compound, theory, remark, predicted Tauc bandgap E_g [eV]
Se37Sb24Ge22Si17 glass, ML-r2SCAN with HSE06's shift, a learned potential made the glass; this method failed a lab check, 0.8
Si0.67Ti0.33O2 glass, ML-r2SCAN with HSE06's shift, a learned potential made the glass; this method failed a lab check, 4.8
Al0.51Mg0.26Zr0.17B0.06OxNy glass (N/(N+O) = 0.15), ML-r2SCAN with HSE06's shift, a learned potential made the glass; this method failed a lab check, 4.6
amorphous S13Se70In17, ML-r2SCAN with HSE06's shift, a learned potential made the glass; this method failed a lab check, 1.3
Te85Si11Ge4 glass, ML-r2SCAN with HSE06's shift, a learned potential made the glass; this method failed a lab check, 0.7
"Nb2O5-Ta2O5-Al2O3 glass (43 mol% Ta2O5 and 7 mol% Al2O3, balance Nb2O5)", ML-r2SCAN with HSE06's shift, a learned potential made the glass; this method failed a lab check, 4.3
B2O3/TiO2-doped SiO2 glass (11.1 mol% B2O3 and 2.2 mol% TiO2), ML-r2SCAN with HSE06's shift, a learned potential made the glass; this method failed a lab check, 5.9
amorphous Al32Ta28Hf21La19 oxide, ML-r2SCAN with HSE06's shift, a learned potential made the glass; this method failed a lab check, 5.1
Al0.73Zr0.27OxNy glass (N/(N+O) = 0.5), ML-r2SCAN with HSE06's shift, a learned potential made the glass; this method failed a lab check, 3.7
As35Si33Se32 glass, ML-r2SCAN with HSE06's shift, a learned potential made the glass; this method failed a lab check, 1.7
"SnO2-GeO2-WO3 glass (39 mol% GeO2 and 11 mol% WO3, balance SnO2)", ML-r2SCAN with HSE06's shift, a learned potential made the glass; this method failed a lab check, 3.4
Te40Sb32Ni28 glass, ML-r2SCAN with HSE06's shift, a learned potential made the glass; this method failed a lab check, 1.1
amorphous Ta51La30Fe19 oxide, ML-r2SCAN with HSE06's shift, a learned potential made the glass; this method failed a lab check, 4.6
amorphous La56Zr44 oxide, ML-r2SCAN with HSE06's shift, a learned potential made the glass; this method failed a lab check, 5.2
Si0.57Sr0.24B0.19OxNy glass (N/(N+O) = 0.23), ML-r2SCAN with HSE06's shift, a learned potential made the glass; this method failed a lab check, 5.5
Hf0.41Ti0.37Ge0.22O2 glass, ML-r2SCAN with HSE06's shift, a learned potential made the glass; this method failed a lab check, 4.3
"Ta2O5-ZrO2-HfO2 glass (35.1 mol% Ta2O5 and 14.9 mol% HfO2, balance ZrO2)", ML-r2SCAN with HSE06's shift, a learned potential made the glass; this method failed a lab check, 4.8
amorphous Al64Te36 oxide, ML-r2SCAN with HSE06's shift, a learned potential made the glass; this method failed a lab check, 4.0
amorphous Si63Mn37 oxynitride with 51% N, ML-r2SCAN with HSE06's shift, a learned potential made the glass; this method failed a lab check, 3.6
Zr0.97Al0.03OxNy glass (N/(N+O) = 0.26), ML-r2SCAN with HSE06's shift, a learned potential made the glass; this method failed a lab check, 3.5
amorphous Ge60S13Se27, ML-r2SCAN with HSE06's shift, a learned potential made the glass; this method failed a lab check, 0.6
amorphous La59W41 oxide, ML-r2SCAN with HSE06's shift, a learned potential made the glass; this method failed a lab check, 4.5
amorphous Ti58Al42 oxide, ML-r2SCAN with HSE06's shift, a learned potential made the glass; this method failed a lab check, 4.1
amorphous Zr96Co4 oxide, ML-r2SCAN with HSE06's shift, a learned potential made the glass; this method failed a lab check, 4.8